Estimates, from a fitted model

Columns: ML-estimated melting point [K]; ML-estimated thermal conductivity [W/(m K)]; ML-estimated highest phonon frequency [cm⁻¹]
RbSbO3 1679 3.89 715
Br5 Li1 Pb2 692 0.387 209
NiPd3 1603 84 238
Pd2 Yb1 [I4/mmm, No. 139] 1654 21.0 202
Pr1 Tl1 1427 15.2 102
K2 Ni1 O12 Si5 1464 2.40 1184
Ag1 F4 Lu1 [I41/a, No. 88] 1138 1.50 455
ordered Sr0.25Ca0.75F2 1548 4.18 368
Ag1 Co1 P1 1217 14.2 388
Al1 Hf2 La1 Zn2 1516 8.5 278
Li4H4Ir 894 19.6 1290
Cl6 In1 Tl2 665 0.53 312
Al1 Mn1 Y1 1416 3.95 306
Rh2 Se3 1376 3.99 276
Al6Te3As4O24 1216 2.83 987
Cl5 La1 Rb2 950 0.86 223
Fe1 Os2 2463 56 248
Ho2Se3 1940 1.98 205
Sm3Ge2Ir2 1715 6.9 228
C1 Cr1 Pt1 1651 8.9 784
Eu4 Rh1 946 1.61 118
Lu1 Sn2 1346 24.2 169
H5 P7 387 4.43 2063
Te1 Ti2 [I4/mcm, No. 140] 1834 3.92 284
Au2 Ca5 Fe2 Yb4 916 1.89 201
MnSn 1144 8.5 220
EuSF 1692 2.62 340
Nd3 P7 Ru3 1836 8.6 410
H6 Rh6 1256 43.2 705
Eu1 V2 1293 7.5 249
P1 Sb1 Se3 730 0.95 428
F11 Fe3 S2 Y2 1185 1.80 636